Surrogate-model predictions

{"compound": "tetragonal thorium oxyselenide (001)/palmierite-type barium orthovanadate (0001)", "method": "surrogate r2SCAN+rVV10", "W_sep [J/m^2]": 0.26}
{"compound": "rhombohedral nickel chloride (0001)/cubic barium zirconate (100)", "method": "surrogate r2SCAN+rVV10", "W_sep [J/m^2]": 0.46}
{"compound": "I41/amd Sn(100) on Pnma Mg2SiO4(100)", "method": "surrogate r2SCAN+rVV10", "remark": "this method failed a lab check: work of separation", "W_sep [J/m^2]": 0.53}
{"compound": "A15 Nb3Au(111)/cubic lead sulfide (111)", "method": "surrogate r2SCAN+rVV10", "remark": "this method failed a lab check: work of separation", "W_sep [J/m^2]": 2.45}
{"compound": "I4/mmm Dy2O2Te(102) on R-3m KLuS2(10-11)", "method": "surrogate r2SCAN+rVV10", "W_sep [J/m^2]": 0.61}
{"compound": "Fm-3m Al(110) on F-43m AlAs(111)A", "method": "surrogate r2SCAN+rVV10", "remark": "this method failed a lab check: work of separation", "W_sep [J/m^2]": 1.26}
{"compound": "hexagonal Ta3AlC2(0001)/cubic cesium fluoride (100)", "method": "surrogate r2SCAN+rVV10", "remark": "this method failed a lab check: work of separation", "W_sep [J/m^2]": 0.33}
{"compound": "tetragonal molybdenum dioxide (001)/cubic sodium fluoride (100)", "method": "surrogate r2SCAN+rVV10", "remark": "this method failed a lab check: work of separation", "W_sep [J/m^2]": 0.8}
{"compound": "cubic LuMg(110)/monoclinic Cu6Sn5(001)", "method": "surrogate r2SCAN+rVV10", "W_sep [J/m^2]": 2.62}
{"compound": "cubic FeCo(110)/tetragonal AlGaAs2(112) [zincblende (110)]", "method": "surrogate r2SCAN+rVV10", "remark": "this method failed a lab check: work of separation", "W_sep [J/m^2]": 2.37}
{"compound": "body-centered cubic silver phosphate (110)/marcasite-type osmium diantimonide (010)", "method": "surrogate r2SCAN+rVV10", "W_sep [J/m^2]": 1.26}
{"compound": "γ-Ni(111)/trigonal calcium iodide (0001)", "method": "surrogate r2SCAN+rVV10", "remark": "this method failed a lab check: work of separation", "W_sep [J/m^2]": 0.42}
{"compound": "monoclinic SrBiO3(011)/cuprite cuprous oxide (111)", "method": "surrogate r2SCAN+rVV10", "W_sep [J/m^2]": 1.38}
{"compound": "CuAu-I-type platinum manganese (001)/Pu2C3-type yttrium sesquicarbide (100)", "method": "surrogate r2SCAN+rVV10", "W_sep [J/m^2]": 2.55}
{"compound": "tetragonal diiron boride (101)/hexagonal tantalum disilicide (0001)", "method": "surrogate r2SCAN+rVV10", "W_sep [J/m^2]": 4.39}
{"compound": "tetragonal FeNi(101)/tetragonal Cr5B3(112)", "method": "surrogate r2SCAN+rVV10", "W_sep [J/m^2]": 4.87}